# A fitted model's guesses (not first-principles results)

We ran ML-r2SCAN on SrCoOSe (P63mc) (at 300 K) and found that its isotopically pure lattice thermal conductivity is 7.5 W/(m K).